Machine-learning estimates, not calculations

We ran ML-estimated HSE on a substitutional Li impurity at the Ga site complexed with a substitutional Si impurity at the As site in cubic GaAs (remark: shallow levels aren't counted) and found that its trap depth E_c − E_t (-2/-1) is 0.62 eV.
We ran estimated HSE on In on Mo's site next to Ta on Mo's site in 2H-MoS2 (P63/mmc) (remark: shallow levels aren't counted) and found that its trap depth E_c − E_t (-3/-2) is 0.56 eV.